Surrogate-model predictions

Calculations on a RhTe(10-11) [P6_3/mmc]/Ru5Si3(110) [Pbam] junction with surrogate r²SCAN+rVV10 yield an ideal work of separation of 2.8 J/m^2.

Calculations on an YSi(010) [Cmcm]/MgI2(01-11) [P-3m1] junction with surrogate r²SCAN+rVV10 (remark: this method failed a lab check: work of separation) yield an ideal work of separation of 0.78 J/m^2.

Calculations on a ZrPtGe(100) [Pnma]/Ba3Nb2O8(01-12) [R-3m] junction with surrogate r²SCAN+rVV10 (remark: this method failed a lab check: work of separation) yield an ideal work of separation of 1.62 J/m^2.

With surrogate r²SCAN+rVV10, we obtain for Al(001) in contact with TaSi2(10−11) (C40 type) (remark: this method has passed no lab check, and failed one on pairs that react) an ideal work of separation of 2.63 J/m^2.

With surrogate r²SCAN+rVV10, we obtain for Pmmn Ag3Sn(001) on Fdd2 Y3Ge5(010) an ideal work of separation of 1.41 J/m^2.

Calculations on a PrMg(110) [Pm-3m]/PrHg(111) [Pm-3m] junction with surrogate r²SCAN+rVV10 yield an ideal work of separation of 1.77 J/m^2.

Calculations on a MgAg(100) [Pm-3m]/PbSe(100) [Fm-3m] junction with surrogate r²SCAN+rVV10 (remark: this method failed a lab check: work of separation) yield an ideal work of separation of 0.99 J/m^2.

Calculations on a Nb3B4(001) [Immm]/Nb2AlC(0001) [P6_3/mmc] junction with surrogate r²SCAN+rVV10 yield an ideal work of separation of 4.7 J/m^2.

Calculations on a Pt2Si(112) [I4/mmm]/NdGa2(10-11) [P6/mmm] junction with surrogate r²SCAN+rVV10 yield an ideal work of separation of 2.86 J/m^2.

With surrogate r²SCAN+rVV10, we obtain for a Ba3V2O8(0001) [R-3m]/Rb2Te(111) [Fm-3m] junction an ideal work of separation of 0.7 J/m^2.

With surrogate r²SCAN+rVV10, we obtain for Pb(001) in contact with IrO2(100) (rutile type) (remark: this method has passed no lab check, and failed one on pairs that react) an ideal work of separation of 1.73 J/m^2.

Calculations on a LiPb(10-11) [R-3m]/Nb3Si2(100) [P4/mbm] junction with surrogate r²SCAN+rVV10 yield an ideal work of separation of 2.28 J/m^2.